Estimates for ideal, clean interfaces

Calculations on PtSi(011) with a NbP(001) overlayer with estimated r2SCAN+rVV10 yield an ideal work of separation (W_sep) of 3.6 J m⁻². With estimated r2SCAN+rVV10, we obtain for LiO(10-12) with a Zn(0001) overlayer (remark: this method failed a lab check: work of separation) an ideal work of separation (W_sep) of 1.4 J m⁻². Calculations on AlP(110) with a Ba2MgWO6(100) overlayer with estimated r2SCAN+rVV10 yield an ideal work of separation (W_sep) of 1.2 J m⁻². Calculations on YIr2(110) with a TiSi2(021) (Cmcm) overlayer with estimated r2SCAN+rVV10 yield an ideal work of separation (W_sep) of 4.5 J m⁻².